{"formula": "Rb2Na2TiO4", "sg": "I-42m, #121", "xc": "ML-r2SCAN shifted to the HSE06 gap", "refractive index at 589 nm (along c)": 1.71}
{"formula": "Cu2HgTiSe4", "sg": "I-42m, #121", "xc": "ML-r2SCAN shifted to the HSE06 gap with spin–orbit coupling", "refractive index at 589 nm (along c)": 4.17}
{"formula": "Gd2MgThO6", "sg": "P-1", "xc": "ML-r2SCAN shifted to the HSE06 gap", "refractive index at 589 nm (along c)": 2.00}
{"formula": "CsVInCl2F7", "sg": "R-3", "xc": "ML-r2SCAN+rVV10 shifted to the HSE06 gap", "refractive index at 589 nm (along c)": 1.79}
{"formula": "Sr2CdO2Br2", "sg": "C2/m, #12", "xc": "ML-r2SCAN shifted to the HSE06 gap", "refractive index at 589 nm (along c)": 1.90}
{"formula": "CaAcPH2", "sg": "Cmcm, #63", "xc": "ML-r2SCAN shifted to the HSE06 gap", "refractive index at 589 nm (along c)": 3.27}
{"formula": "BaCa2SnS4", "sg": "Imma, #74", "xc": "ML-r2SCAN+rVV10 shifted to the HSE06 gap", "refractive index at 589 nm (along c)": 2.66}
{"formula": "Cs6MnTe4", "sg": "P63mc, #186", "xc": "ML-r2SCAN+rVV10 shifted to the HSE06 gap", "refractive index at 589 nm (along c)": 2.20}
{"formula": "K3PaS4", "sg": "Cmc21, #36", "xc": "ML-r2SCAN shifted to the HSE06 gap", "refractive index at 589 nm (along c)": 2.22}
{"formula": "BaZn2N2", "sg": "P-3m1, #164", "xc": "ML-r2SCAN shifted to the HSE06 gap", "refractive index at 589 nm (along c)": 3.11}
{"formula": "Tl2Hg(HF2)F4", "sg": "Pnnm", "xc": "ML-r2SCAN shifted to the HSE06 gap", "refractive index at 589 nm (along c)": 1.80}
{"formula": "KMnP3O11", "sg": "R-3m", "xc": "ML-r2SCAN+rVV10 shifted to the HSE06 gap", "refractive index at 589 nm (along c)": 2.04}
{"formula": "Mg2LaSbO6", "sg": "R-3, #148", "xc": "ML-r2SCAN shifted to the HSE06 gap", "refractive index at 589 nm (along c)": 1.86}
{"formula": "FrCrW2O8", "sg": "P-3m1, #164", "xc": "ML-r2SCAN+U shifted to the HSE06 gap", "refractive index at 589 nm (along c)": 1.86}
{"formula": "Sr2Mg2PdO6", "sg": "P-42m, #111", "xc": "ML-r2SCAN shifted to the HSE06 gap", "refractive index at 589 nm (along c)": 2.16}
{"formula": "Ca2CrO4", "sg": "Pbca, #61", "xc": "ML-r2SCAN+U shifted to the HSE06 gap", "refractive index at 589 nm (along c)": 2.13}